Formula & Symmetry & Method & Conduction-band spin-splitting constant α [eV Å] \\
\hline
CaMn2SeO8 & No. 12 & ML-r2SCAN + spin-orbit coupling & 0.0000 \\
Al5O6(AsO4) & No. 2 & ML-r2SCAN + spin-orbit coupling & 0.0000 \\
CsK2CdH5 & R3 & ML-r2SCAN + spin-orbit coupling & 0.0951 \\
Rb3K2NpO6 & C2/m & ML-r2SCAN + spin-orbit coupling & 0.0000 \\
radium platinum oxide Ra4PtO6 & No. 167 & ML-r2SCAN + spin-orbit coupling & 0.0000 \\
Cs2SnI5Cl & No. 107 & ML-r2SCAN + spin-orbit coupling & 0.1276 \\
LiAl2AsS2 & I-4m2 & ML-r2SCAN + spin-orbit coupling & 0.0645 \\
InLaTeO & P3m1 & ML-r2SCAN + spin-orbit coupling & 0.2486 \\